# Output of a DFT surrogate for possibly hypothetical materials (not simulated directly)

ML-r2SCAN with HSE06 band edges run on Hf contact on AlN(0001) (remark: this method failed a lab check) finished: n-SBH = 2.99 eV
ML-r2SCAN+rVV10 run on S14F14Cl2MnN4 (P2_1) finished: E_form = -0.96 eV/atom
ML-r2SCAN+U and HSE06 run on BiMnO5P (P2_1/c) finished: electronic contribution to the dielectric constant = 3.60
ML-DFT-HSE06 run on Na2BeGeAs2 (P3m1) finished: estimated band gap = 1.07 eV